Approximate values: calculated results with some random noise added.

We consider the Ta host with Nb solute at T = 900 K, for which the approximate DFT-r2SCAN intergranular segregation free energy is about -0.24 eV.
System: a molybdenum diselenide/platinum diselenide heterobilayer (remark: this method failed a lab check: barrier for holes); functional: approximate r2SCAN+rVV10 with HSE06 band edges; valence band offset ΔE_v (positive if lower in MoSe2): -0.14 eV.
Approximate r2SCAN+rVV10 | a Fd-3m carbon(100)/P6_3mc cadmium sulfide (10-10) stack | work of separation | about 1.17 J/m²
The approximate DFT-HSE06 number for the energy barrier for three-dimensional migration of oxygen-vacancy-assisted migration of oxygen-site sulfur in garnet Y3Al5O12 (Ia-3d, doubly positive) is 2.25 eV.
If you need the impurity segregation energy (interface minus bulk GaN) for Sn in place of Ga or In at the interface of In0.25Ga0.75N on GaN(0001) (0.95×10¹⁴ per cm²), approximate DFT-r2SCAN gives about -0.41 eV.
For ML molybdenum ditelluride supported on molybdenum disilicide (110), the unrelaxed interfacial cleavage energy expected from approximate r2SCAN+rVV10 is 1.03 J/m².
